Values estimated by a neural network for known or invented materials (not first-principles results):

We ran ML-r²SCAN+rVV10 shifted to the HSE06 gap on Ag₄HfTe₄ (space group I4̄2m, tetragonal) and found that its ordinary-ray index of refraction at a wavelength of 589 nm is 3.2.
When Li2Nb2(P2O7)3 (space group P63/m) is calculated with ML-r²SCAN shifted to the HSE06 gap, the ordinary-ray index of refraction at a wavelength of 589 nm is 1.8.
When KAl(NH₂)₄ (space group P4/n, tetragonal) is calculated with ML-r²SCAN+rVV10 shifted to the HSE06 gap, the ordinary-ray index of refraction at a wavelength of 589 nm is 1.6.
When Na₃Sr₁₃P₃S₄N₄ (space group P4₂/mmc, tetragonal) is calculated with ML-r²SCAN shifted to the HSE06 gap, the ordinary-ray index of refraction at a wavelength of 589 nm is 2.6.
We ran ML-r²SCAN+U shifted to the HSE06 gap on CuCa₃₀NiO₃₂ (space group P4/mmm, tetragonal) and found that its ordinary-ray index of refraction at a wavelength of 589 nm is 1.8.
We ran ML-r²SCAN shifted to the HSE06 gap on Ca2ZnO2BrF (space group I4mm) and found that its ordinary-ray index of refraction at a wavelength of 589 nm is 1.9.
We ran ML-r²SCAN shifted to the HSE06 gap on kesterite Ag₂ZnSiSe₄ and found that its ordinary-ray index of refraction at a wavelength of 589 nm is 2.8.
When LiRhF6 (space group R-3) is calculated with ML-r²SCAN shifted to the HSE06 gap, the ordinary-ray index of refraction at a wavelength of 589 nm is 2.1.
We ran ML-r²SCAN shifted to the HSE06 gap + SOC on CsKTlSb (space group R3m, rhombohedral) and found that its ordinary-ray index of refraction at a wavelength of 589 nm is 3.4.
We ran ML-r²SCAN shifted to the HSE06 gap on KAgTiF₆ (space group P3̄1c, trigonal) and found that its ordinary-ray index of refraction at a wavelength of 589 nm is 1.5.
We ran ML-r²SCAN+rVV10 shifted to the HSE06 gap on LiIn₅Te₈ (space group P4̄2m, tetragonal) and found that its ordinary-ray index of refraction at a wavelength of 589 nm is 3.4.
When Na₂GeCl₅F (space group I4mm, tetragonal) is calculated with ML-r²SCAN+rVV10 shifted to the HSE06 gap, the ordinary-ray index of refraction at a wavelength of 589 nm is 1.7.
When ordered ZnTe₀.₅S₀.₅ (space group R3m, rhombohedral) is calculated with ML-r²SCAN+rVV10 shifted to the HSE06 gap, the ordinary-ray index of refraction at a wavelength of 589 nm is 2.7.
We ran ML-r²SCAN shifted to the HSE06 gap on In₄GeS₈ (space group R3m, rhombohedral) and found that its ordinary-ray index of refraction at a wavelength of 589 nm is 2.8.
We ran ML-r²SCAN+rVV10 shifted to the HSE06 gap on Mg₃ZnIn₁₀Ga₆S₂₄ (space group P6̄, hexagonal) and found that its ordinary-ray index of refraction at a wavelength of 589 nm is 2.7.
We ran ML-r²SCAN+U shifted to the HSE06 gap on SrNi₃V₂S₈(SH)₂ (space group R3̄m, rhombohedral) and found that its ordinary-ray index of refraction at a wavelength of 589 nm is 3.3.
When BaAgSF (space group P4/nmm) is calculated with ML-r²SCAN shifted to the HSE06 gap, the ordinary-ray index of refraction at a wavelength of 589 nm is 2.3.
When CdAlGdO₄ (space group I4̄, tetragonal) is calculated with ML-r²SCAN shifted to the HSE06 gap, the ordinary-ray index of refraction at a wavelength of 589 nm is 1.9.
When K₄ZnBi₂ (space group R3̄m, rhombohedral) is calculated with ML-r²SCAN+rVV10 shifted to the HSE06 gap, the ordinary-ray index of refraction at a wavelength of 589 nm is 2.7.
We ran ML-r²SCAN+rVV10 shifted to the HSE06 gap on K₂Rb₅O₂Br₃ (space group I4/mmm, tetragonal) and found that its ordinary-ray index of refraction at a wavelength of 589 nm is 1.7.
When BiSCl (space group P63mc) is calculated with ML-r²SCAN+rVV10 shifted to the HSE06 gap, the ordinary-ray index of refraction at a wavelength of 589 nm is 3.0.
When Ca₃Se₂S (space group P3̄m1, trigonal) is calculated with ML-r²SCAN+rVV10 shifted to the HSE06 gap, the ordinary-ray index of refraction at a wavelength of 589 nm is 2.3.
We ran ML-r²SCAN+rVV10 shifted to the HSE06 gap on RbCuBr₂ (space group R3̄m, rhombohedral) and found that its ordinary-ray index of refraction at a wavelength of 589 nm is 1.6.
We ran ML-r²SCAN shifted to the HSE06 gap on Li10Zn4O9 (space group P42/nmc) and found that its ordinary-ray index of refraction at a wavelength of 589 nm is 1.8.
We ran ML-r²SCAN shifted to the HSE06 gap on CaSrV4N8 (space group P-31m) and found that its ordinary-ray index of refraction at a wavelength of 589 nm is 3.3.
When YMg₃P₃ (space group P6₃/m, hexagonal) is calculated with ML-r²SCAN shifted to the HSE06 gap, the ordinary-ray index of refraction at a wavelength of 589 nm is 3.2.
When VCu2AgPt2F14 (space group P321) is calculated with ML-r²SCAN+U shifted to the HSE06 gap, the ordinary-ray index of refraction at a wavelength of 589 nm is 1.8.
When Ag₂InBS₄ (space group I4̄, tetragonal) is calculated with ML-r²SCAN shifted to the HSE06 gap, the ordinary-ray index of refraction at a wavelength of 589 nm is 2.8.
When BiAl₂Se₄ (space group I4/m, tetragonal) is calculated with ML-r²SCAN+rVV10 shifted to the HSE06 gap, the ordinary-ray index of refraction at a wavelength of 589 nm is 3.1.
When In₃CuSnS₇ (space group P6₃, hexagonal) is calculated with ML-r²SCAN shifted to the HSE06 gap, the ordinary-ray index of refraction at a wavelength of 589 nm is 2.8.
When Cs₆La₃Y₃Pu₂S₁₆ (space group R3̄m, rhombohedral) is calculated with ML-r²SCAN+rVV10 shifted to the HSE06 gap, the ordinary-ray index of refraction at a wavelength of 589 nm is 2.4.
When RbCs2Rh3F12 (space group R-3m) is calculated with ML-r²SCAN shifted to the HSE06 gap, the ordinary-ray index of refraction at a wavelength of 589 nm is 1.7.